All values below are estimates from a machine-learned model of what the named method would give, not calculations or measurements. Some random noise has been added.

Applied to the indium-on-Si substitution at the Si(001) face beneath a layer of Rh3Se8 (remark: an idealized interface), ML-r2SCAN gives the segregation energy (minimum dopant energy over interface sites minus its energy within the semiconductor) as -2.0 eV.
The ML-r2SCAN result for the dopant segregation energy of interstitial lithium at the plane of contact between Yb (fcc) and Si(111) (remark: an idealized interface) is -0.09 eV.
If you need the best-site segregation energy for phosphorus on a host lattice site at the boundary between Si(001) and a film of amorphous Al2Hf2O7 (remark: an idealized interface; a learned potential made the glass), ML-r2SCAN gives -1.14 eV.
Note that the ML-r2SCAN segregation energy for an interface between CaGe (CrB type) and Si(001) containing the Zn_Si substitutional defect (remark: an idealized interface) is about -1.17 eV.
ML-r2SCAN interface segregation energy (lowest-energy interface site minus semiconductor bulk site) for boron at a site normally held by Si at the interface that Si(001) forms with Ta2Ni (remark: an idealized interface): about -0.8 eV.
